monolayer WSSe (S side down) on Al(111) by ML-r2SCAN+rVV10 with HSE06 band edges (remark: this method failed a lab check) → n-type SBH 0.38 eV
single-layer Bi₂Te₃ contacted by CoSi₂(111) by ML-r2SCAN+rVV10 with HSE06 band edges (remark: this method failed a lab check) → n-type SBH -0.57 eV
single-layer BiOBr contacted by CuZn(110) by ML-r2SCAN+rVV10 with HSE06 band edges (remark: this method failed a lab check) → n-type SBH -0.25 eV
single-layer HfS₂ contacted by TaC(100) by ML-r2SCAN+rVV10 with HSE06 band edges (remark: this method failed a lab check) → n-type SBH 0.25 eV
monolayer MoSi2N4 on AuAl2(111) by ML-r2SCAN+rVV10 with HSE06 band edges (remark: this method failed a lab check) → n-type SBH 0.35 eV
single-layer PtS₂ contacted by CoSi₂(111) by ML-r2SCAN+rVV10 with HSE06 band edges (remark: this method failed a lab check) → n-type SBH 1.02 eV
single-layer PtS₂ contacted by Sn(101) by ML-r2SCAN+rVV10 with HSE06 band edges (remark: this method failed a lab check) → n-type SBH 0.78 eV
single-layer MoS₂ contacted by AuAl₂(111) by ML-r2SCAN+rVV10 with HSE06 band edges (remark: this method failed a lab check) → n-type SBH 0.49 eV
monolayer α-In2Se3 (octahedral In down) on NiSi2(111) by ML-r2SCAN+rVV10 with HSE06 band edges (remark: this method failed a lab check) → n-type SBH -0.44 eV
single-layer antimonene contacted by Cu(100) by ML-r2SCAN+rVV10 with HSE06 band edges (remark: this method failed a lab check) → n-type SBH 0.74 eV
single-layer GeS contacted by HfTe₂ by ML-r2SCAN+rVV10 with HSE06 band edges (remark: this method failed a lab check) → n-type SBH 1.72 eV
single-layer MoTe₂ contacted by Ti₃C₂Cl₂ by ML-r2SCAN+rVV10 with HSE06 band edges (remark: this method failed a lab check) → n-type SBH 0.88 eV